About these data: all values are estimated by a machine-learned model of the named method and are neither calculated nor measured. Some random noise has been added.

According to ML-estimated HSE06 hybrid DFT, the association energy (neutral defects, isolated defects minus complex) for a sulfur interstitial defect next to fluorine at the nitrogen position (S_i–F_N) in cubic BN (F-43m, #216) equals 5.6 eV.
Here the segregation energy (energy change on moving the dopant from inside the semiconductor to its most stable interface site) for a single zinc atom replacing Si at the Si(110) face beneath a layer of Ga (remark: an idealized interface) is given by ML-estimated r2SCAN meta-GGA as -0.96 eV.
ML-estimated HSE06 hybrid DFT | a Zr–Zr defect pair (Zrᵢ–Zr_Ge) in zinc-blende SiGe (F-43m, alloy in an ordered configuration) | complex binding energy (neutral pair from neutral constituents, > 0 is attractive) | 1.7 eV
What does ML-estimated HSE06 hybrid DFT give for the binding energy (positive if they attract) (between neutral defects) of interstitial Ru next to interstitial Zn in diamond-cubic Ge (Fd-3m)? 1.1 eV.
This section concerns a defect pair of substitutional Nb on the N site and substitutional H on the O site (Nb_N–H_O) in Si2N2O (Cmc21, No. 36), whose binding energy (positive if they attract) (between neutral defects) in ML-estimated HSE06 hybrid DFT is 0.6 eV.
ML-estimated HSE06 hybrid DFT association energy (isolated defects minus complex) for neutral pair from neutral constituents for O on Si's site next to interstitial Zn in zinc-blende SiGe (F-43m, an ordered alloy): about 2.9 eV.
The value we adopt for the ML-estimated HSE06 hybrid DFT E_bind for neutral defects (positive = bound) of C on As's site next to Sc on Ga's site in CuAu-I ordered InGaAs2 (P-4m2, an ordered alloy) is 0.8 eV.
